Estimates for ideal, clean interfaces

When tetragonal RuIn3 (101) on top of cubic Si (111) is calculated with estimated r²SCAN+rVV10, the ideal work of separation is 2.2 J/m^2.
We ran estimated r²SCAN+rVV10 on the Nb2O5 (111)/Sc (0001) interface (remark: this method failed a lab check: a work of adhesion's change between two substrates) and found that its ideal work of separation is 3.64 J/m^2.
When Na(110) on N-ended MoN(11−20) (δ-MoN structure) is calculated with estimated r²SCAN+rVV10 (remark: this method has passed no lab check, and failed one on pairs that react), the ideal work of separation is 1.49 J/m^2.
When γ′-Cu3Al (001) on top of tetragonal InBi (001) is calculated with estimated r²SCAN+rVV10, the ideal work of separation is 1.2 J/m^2.
We ran estimated r²SCAN+rVV10 on I4/mmm ZrAl3(001) on Fm-3m NaBr(100) (remark: this method failed a lab check: work of separation) and found that its ideal work of separation is 0.62 J/m^2.
We ran estimated r²SCAN+rVV10 on γ′-Cu3Al (100) on top of trirutile MgSb2O6 (101) (remark: this method failed a lab check: work of separation) and found that its ideal work of separation is 1.76 J/m^2.
We ran estimated r²SCAN+rVV10 on Sr(111) on Mo-ended Mo3Si(001) (A15 structure) (remark: this method has passed no lab check, and failed one on pairs that react) and found that its ideal work of separation is 1.93 J/m^2.
When cubic SrHg (111) on top of cubic LaSn3 (100) is calculated with estimated r²SCAN+rVV10, the ideal work of separation is 1.47 J/m^2.
We ran estimated r²SCAN+rVV10 on fcc Rh (111) on top of orthorhombic K2PtS2 (011) (remark: this method failed a lab check: work of separation) and found that its ideal work of separation is 1.17 J/m^2.
When rhombohedral TlErS2 (0001) on top of trigonal BaMg2P2 (0001) is calculated with estimated r²SCAN+rVV10, the ideal work of separation is 0.32 J/m^2.
When P63/mmc InSe(0001) on Pbam Pb3O4(110) is calculated with estimated r²SCAN+rVV10, the ideal work of separation is 0.26 J/m^2.
When tetragonal NbAs (001) on top of cubic ZrOS (100) is calculated with estimated r²SCAN+rVV10 (remark: this method failed a lab check: work of separation), the ideal work of separation is 2.25 J/m^2.